compound	symmetry	theory	T_Debye [K]
C14H32N2O8P2	P-1	ML-r2SCAN+rVV10	346
Be13Ca2FeHoRu3	Pnma	ML-DFT (r2SCAN)	576
Ni2Sc4Tl5	P2/m	ML-DFT (r2SCAN)	234
Be4HgTe5	I-4	ML-r2SCAN+rVV10	270